We used a machine-learned model to estimate what the named method would give for every value below; these are not calculations or measurements. Some random noise has been added.

Estimated r2SCAN | Cu(001) on B-terminated TiB2(0001) (aluminium diboride structure) with Si at a dose of 1.3e15 cm^-2 between them (remark: not checked against measurements) | relaxed work of separation (cost per unit area of detaching the film, with the impurity on the more favourable face) | 2.5 J/m^2
For one Pd atom in an interstitial position at the Ge(111) face beneath a layer of PdGe (remark: an idealized interface), the solute segregation energy (energy with the dopant at its preferred interface site less that with it in the semiconductor) at the estimated r2SCAN level of theory is -1.6 eV.
The value we adopt for the estimated r2SCAN interface segregation energy (referenced to the dopant inside the semiconductor, negative if the best interface site attracts it) of the a-CaO/Si(100) interface with substitutional As on the Si site (remark: an idealized interface; a learned potential made the glass) is -0.52 eV.
Modelling a substitutional Cr impurity paired with Hf at an interstitial site in diamond-cubic germanium (Fd-3m) with estimated HSE06, one finds that the binding energy (positive if they attract) (between neutral defects) is 2.2 eV.
The estimated r2SCAN data give the relaxed separation energy per unit area for a film of Mo(110) on B-terminated TiB2(0001) (aluminium diboride structure) with S at a dose of 6.3e14 cm^-2 at the interface (remark: not checked against measurements) as 1.1 J/m^2.
Checked the estimated r2SCAN best-site segregation energy (interface minus semiconductor interior) for an interstitial S atom at the plane of contact between a-Dy0.6Hf0.4O1.7 and SiGe3(001) (remark: an idealized interface; a learned potential made the glass) and got -2.7 eV.
[estimated r2SCAN] The relaxed work of separation for Au(001) deposited over 1/2 ML of O on Ru-terminated RuSi(111) (caesium chloride structure) (remark: not checked against measurements) is 0.41 J/m^2.
